* Fd-3m YIr2(111) on Fddd RuAl2(101): ML-r²SCAN+rVV10 with HSE06 band edges (remark: this method failed a lab check) n-type Schottky barrier height 0.8 eV
* Fddd TiSi2(010) on P4/nmm BaZrN2(001): ML-r²SCAN+rVV10 with HSE06 band edges (remark: this method failed a lab check) n-type Schottky barrier height 0.4 eV
* AgGaTe2(110) [I-42d] covered by Ni5Ge3(001) [C2]: ML-r²SCAN+rVV10 with HSE06 band edges (remark: this method failed a lab check) n-type Schottky barrier height 0.5 eV
* YTaO4(001) [P2/c] covered by TaP(101) [I41md]: ML-r²SCAN+rVV10 with HSE06 band edges (remark: this method failed a lab check) n-type Schottky barrier height 1.3 eV